{"compound": "LaNi3Ga2", "space_group": "P6/mmm", "method": "ML-DFT-r2SCAN", "lowest plasma frequency [eV]": 3.14}